Calculated results with some random noise added

{"compound": "cubic diamond (C)", "system": "Ge_C-V_C complex", "method": "approximate HSE06", "energy of the 0/-1 transition above the valence band top [eV]": 1.7}
{"compound": "beta-Si3N4", "space_group": "P63/m", "system": "P-on-Si substitution directly beside the N monovacancy", "method": "approximate HSE06", "remark": "P_Si–v_N can rearrange into a lower defect", "transition level for 0/-3 relative to the VBM [eV]": 4.32}
{"compound": "silicon", "system": "nearest-neighbor pair of a C_i interstitial and Bi in place of one Si atom", "method": "approximate HSE06", "remark": "the host may rearrange around Bi_Si–C_i(0)", "thermodynamic +1/0 level above the valence band [eV]": 0.22}
{"compound": "monoclinic HfO2", "system": "extra, interstitial Cu atom beside In in place of one Hf atom", "method": "approximate HSE06", "remark": "the host may rearrange around In_Hf–Cu_i(-2)", "0/-2 level, VBM-referenced [eV]": 5.26}
{"compound": "bixbyite Y2O3", "system": "H at an interstitial site next to an interstitial O atom", "method": "approximate HSE06", "position of the +1/-1 level above the VBM [eV]": 1.63}
{"compound": "α-Al2O3", "system": "F substituting for O next to a La atom occupying an Al site", "method": "approximate HSE06", "remark": "the host may rearrange around F_O–La_Al(+3)", "+3/+2 ionization level above the VBM [eV]": 0.01}
{"compound": "bixbyite Sc2O3", "system": "N_O-V_Sc pair", "method": "approximate HSE06", "+4/+2 charge-state transition energy above the VBM [eV]": 0.77}
{"compound": "Cu2O", "space_group": "Pn-3m", "system": "Na on the Cu sublattice in the first coordination shell of the Zn-on-Cu substitution", "method": "approximate HSE06", "(+1/0) level measured from the valence band maximum [eV]": 1.89}